Surrogate-model predictions

Crystal & Symmetry & System & Method & Result \\
\hline
cubic Sc2O3 & Ia-3 & As on O's site next to Mg on Sc's site & surrogate HSE & binding energy (positive if they attract) (As_O(+3) + Mg_Sc(-1) → As_O–Mg_Sc(+2)) 1.89 eV \\
argutite (germanium(IV) oxide) & - & strontium–oxygen defect pair (SrGe–OGe) & surrogate HSE & binding energy (positive if they attract) (O_Ge(+1) + Sr_Ge(0) → O_Ge–Sr_Ge(+1)) 2.57 eV \\
monoclinic ordered Hf$_{0.5}$Zr$_{0.5}$O$_{2}$ & #7 & silicon–magnesium defect pair (SiO–MgHf), chemically ordered alloy & ML-HSE & binding energy (positive if they attract) (between neutral defects) 5.69 eV \\
CuAu-I ordered In$_{0.5}$Ga$_{0.5}$As & - & yttrium–tin defect pair (YIn–SnIn), chemically ordered alloy & estimated HSE & binding energy (positive if they attract) (Fermi level at the valence band's top) -0.02 eV \\
zinc-blende GaAs & F-43m & Zr on Ga's site next to a vacancy of Ga & estimated HSE & binding energy (positive if they attract) (Zr_Ga(+1) + v_Ga(-1) → Zr_Ga–v_Ga(0)) 0.54 eV \\
ZrSiO4 & I41/amd & Be on Zr's site next to interstitial Fe & ML-estimated HSE & binding energy (positive if they attract) (Be_Zr(-2) + Fe_i(0) → Be_Zr–Fe_i(-2)) 0.76 eV \\
corundum (aluminum(III) oxide) & - & copper–boron defect pair (CuAl–BAl) & ML-predicted HSE & binding energy (positive if they attract) (between neutral defects) 0.72 eV \\
2H-moly disulfide & - & antimony–sodium defect pair (SbMo–NaMo) & ML-HSE & binding energy (positive if they attract) (between neutral defects) 0.45 eV \\
gallium mononitride (GaN) & - & hafnium–carbon defect pair (HfGa–CGa) & estimated HSE & binding energy (positive if they attract) (C_Ga(+1) + Hf_Ga(+1) + 2 e⁻ → C_Ga–Hf_Ga(0)) 0.73 eV \\
β-Si3N4 & P63/m & Sc on Si's site next to Zn on Si's site & ML-HSE & binding energy (positive if they attract) (Sc_Si(-1) + Zn_Si(-1) → Sc_Si–Zn_Si(-2)) -0.25 eV \\
BN & F-43m & Be on B's site next to Cu on B's site & estimated HSE & binding energy (positive if they attract) (between neutral defects) 1.22 eV \\
ceria (ceric oxide) & - & manganese–vacancy defect pair (Mn$_\text{i}$–V$_\text{O}$) & estimated HSE & binding energy (positive if they attract) (v_O(0) + Mn_i(-1) → v_O–Mn_i(-1)) 0.78 eV \\